Estimates, from a fitted model

Sample: Na4.3Sc0.7TeO6. Known ML-estimated band gap energy: 3.78 eV.

Sample: K3NaFeBr6. Known ML-estimated index of refraction: 1.70.

Sample: BaCaO6Si2. Known ML-estimated total thermal conductivity: 0.0182 W/(cm K).

Sample: tetragonal Mo5P1.79Ga1.21 (space group I4/mcm, tetragonal). Known ML-estimated linear thermal expansion coefficient: 7.0 10⁻⁶/K.

Sample: CCeNb2Si2. Known ML-estimated volume per atom: 16.48 Å³.

Sample: La3Li3Nd2O9. Known ML-estimated total thermal conductivity: 0.0108 W/(cm K).

Sample: hexagonal Mg6Ni43W4 (P6_3/mcm, hexagonal). Known ML-estimated lattice constant a: 7.43 Å.

Sample: SnPt2 [Fd-3m]. Known ML-estimated T_m: 1561 kelvin.

Sample: Ba13H8B6N12. Known ML-estimated band gap energy: 3.19 eV.

Sample: Ga3Sn. Known ML-estimated elastic constant c44: 15 GPa.

Sample: B3Ce. Known ML-estimated bulk modulus: 159 GPa.

Sample: CdGeRb2Te4. Known ML-estimated band gap energy: 1.89 eV.